Estimates for ideal, clean interfaces

Formula & Functional & Remark & Result \\
\hline
TiAl (101)/WC-terminated W₂C (110) & estimated r2SCAN+rVV10 & this method has passed no lab check, and failed one on pairs that react & separation work 4.12 J/m² \\
Fm-3m CoSi2(110) on I4/mmm TiAl3(001) & estimated r2SCAN+rVV10 & - & ideal work of separation (W_sep) 3.77 J/m² \\
tetragonal Ni₃P (110)/monoclinic Sr₂Ru₃O₁₀ (100) interface & estimated r2SCAN+rVV10 & - & ideal work of separation (W_sep) 1.33 J/m² \\
tetragonal BaSe₃ (100)/cubic CdSe (111)A interface & estimated r2SCAN+rVV10 & - & ideal work of separation (W_sep) 0.85 J/m² \\
orthorhombic Zr₂Se (010)/hexagonal CaAgP (101̄0) interface & estimated r2SCAN+rVV10 & this method failed a lab check: work of separation & ideal work of separation (W_sep) 2.41 J/m² \\
orthorhombic Pd₃S (001)/cubic ZrW₂ (100) interface & estimated r2SCAN+rVV10 & - & ideal work of separation (W_sep) 4.67 J/m² \\
tetragonal Mo₂N (101)/cubic TmIn₃ (110) interface & estimated r2SCAN+rVV10 & - & ideal work of separation (W_sep) 3.45 J/m² \\
cubic YIr₂ (110)/orthorhombic CaCl₂ (010) interface & estimated r2SCAN+rVV10 & this method failed a lab check: work of separation & ideal work of separation (W_sep) 0.99 J/m² \\
Fm-3m Co2MnSi(110) on P4/mmm TaRu(101) & estimated r2SCAN+rVV10 & - & ideal work of separation (W_sep) 4.44 J/m² \\
cubic MgO (100)/orthorhombic RuP₂ (101) interface & estimated r2SCAN+rVV10 & - & ideal work of separation (W_sep) 0.78 J/m² \\
tetragonal V₃S (101)/tetragonal Nb₃B₂ (110) interface & estimated r2SCAN+rVV10 & - & ideal work of separation (W_sep) 3.86 J/m² \\
Im-3m Nb(110) on Pm-3m Na3OCl(110) & estimated r2SCAN+rVV10 & this method failed a lab check: work of separation & ideal work of separation (W_sep) 1.25 J/m² \\
cubic Pd (100)/tetragonal Pb₂ZrTiO₆ (100) [perovskite (110)] interface & estimated r2SCAN+rVV10 & this method failed a lab check: work of separation & ideal work of separation (W_sep) 1.71 J/m² \\
Fm-3m SrS(100) on P42/mnm MnO2(110) & estimated r2SCAN+rVV10 & - & ideal work of separation (W_sep) 0.94 J/m² \\
tetragonal Sr₂Nb₅O₉ (001)/orthorhombic CuSe₂ (010) interface & estimated r2SCAN+rVV10 & - & ideal work of separation (W_sep) 1.33 J/m² \\
cubic Cs₂PbCl₆ (100)/trigonal Te (101̄0) interface & estimated r2SCAN+rVV10 & - & ideal work of separation (W_sep) 0.15 J/m² \\
tetragonal In (001)/orthorhombic Ni₂Ge (100) interface & estimated r2SCAN+rVV10 & - & ideal work of separation (W_sep) 2.04 J/m² \\
trigonal Sc₂C (0001)/trigonal Ti₆O (0001) interface & estimated r2SCAN+rVV10 & - & ideal work of separation (W_sep) 3.15 J/m² \\
trigonal Ti₆O (101̄0)/orthorhombic CaTi₂O₄ (010) interface & estimated r2SCAN+rVV10 & - & ideal work of separation (W_sep) 2.8 J/m² \\
orthorhombic NiGe (001)/tetragonal K₂PdCl₄ (100) interface & estimated r2SCAN+rVV10 & this method failed a lab check: work of separation & ideal work of separation (W_sep) 0.3 J/m² \\
Fm-3m PmPo(100) on P4/nmm BaHBr(001) & estimated r2SCAN+rVV10 & this method failed a lab check: work of separation & ideal work of separation (W_sep) 0.72 J/m² \\
hexagonal Er (101̄0)/orthorhombic HfSi (110) interface & estimated r2SCAN+rVV10 & - & ideal work of separation (W_sep) 2.75 J/m² \\
tetragonal MnAl (201)/rhombohedral RbErO₂ (101̄4) interface & estimated r2SCAN+rVV10 & this method failed a lab check: work of separation & ideal work of separation (W_sep) 1.23 J/m² \\
orthorhombic NiGe (101)/tetragonal Ta₂Ni (211) interface & estimated r2SCAN+rVV10 & - & ideal work of separation (W_sep) 4.16 J/m² \\